About these data: all values are estimated by a machine-learned model of the named method and are neither calculated nor measured. Some random noise has been added.

ML-estimated HSE06 hybrid DFT binding energy Eb (neutral defects, positive means attraction) for a defect pair of a Ni dopant on a Ge site and a Sb dopant on a Ge site in zinc-blende Si0.5Ge0.5 (ordered alloy structure): 1.14 eV.
Here the E_bind (neutral defects, isolated defects minus complex) for a complex of the Cr interstitial and the Hf interstitial (Cr_i–Hf_i) in diamond-cubic germanium is given by ML-estimated HSE06 hybrid DFT as 1.9 eV.
Our ML-estimated HSE06 hybrid DFT estimate of the binding energy of the complex for neutral pair from neutral constituents (> 0 is attractive) for a S–Sr defect pair (SSi–SrGe) in zinc blende Si<sub>0.5</sub>Ge<sub>0.5</sub> (alloy with ordered site occupancy) is 3.0 eV.
Entry for a complex of one vacancy and three Zn and one P on adjoining lattice sites in Si (elemental silicon): ML-estimated HSE06 hybrid DFT total association energy (energy released when the vacancy and all dopants come together, all species neutral) = 7.01 eV.
[ML-estimated HSE06 hybrid DFT] The binding energy (positive if they attract) (between neutral defects) for the complex formed by ruthenium replacing silicon and a scandium interstitial (Ru_Si–Scᵢ) in zinc-blende SiGe (F-43m, compositionally ordered alloy) is about 2.0 eV.
The ML-estimated HSE06 hybrid DFT number for the pair binding energy for neutral defects (isolated defects minus complex) of the Ag$_{i}$–Cr$_{i}$ center in zinc-blende Si$_{0.5}$Ge$_{0.5}$ (F$\bar{4}$3m, ordered alloy) is about 0.2 eV.
The binding energy (energy cost of separating the pair) for neutral pair from neutral constituents that ML-estimated HSE06 hybrid DFT assigns to interstitial Ti next to interstitial Zr in diamond cubic Si (Fd-3m) is 1.2 eV.
For an aluminum–copper defect pair (Alᵢ–Cu(Si)) in diamond cubic Si (Fd3̄m), the E_bind (neutral pair from neutral constituents, > 0 is attractive) expected from ML-estimated HSE06 hybrid DFT is 3.6 eV.
The total vacancy-dopant binding energy for a vacancy with three Ge and one P on neighbouring lattice sites in diamond cubic Si (remark: all defects neutral), according to ML-estimated HSE06 hybrid DFT, is 3.2 eV.
Within the ML-estimated HSE06 hybrid DFT approximation, the complex binding energy for neutral pair from neutral constituents (positive = bound) for Al on Ge's site next to interstitial C in diamond-cubic Ge (Fd-3m) takes the value 1.2 eV.
As for the Ag–P complex (Ag_i–P_Ge) in diamond-cubic germanium, the association energy for neutral defects (energy cost of separating the pair) with ML-estimated HSE06 hybrid DFT comes out at 0.2 eV.
The ML-estimated HSE06 hybrid DFT number for the association energy (neutral defects, isolated defects minus complex) of the Ba_Ge–Al_Ge center in diamond-cubic germanium is 0.85 eV.
For a pair made of Fe incorporated on the Ge sublattice and a Mn interstitial in zincblende Si0.5Ge0.5 (F-43m, No. 216, chemically ordered alloy), the binding energy Eb for neutral defects (energy cost of separating the pair) at the ML-estimated HSE06 hybrid DFT level of theory is 1.9 eV.
For the incremental interstitial binding energy for the silver interstitial trapped by a cluster of one Mg substituted next to a vacancy in diamond cubic Si (Fd-3m) (remark: all defects neutral), the ML-estimated HSE06 hybrid DFT value is 3.4 eV.
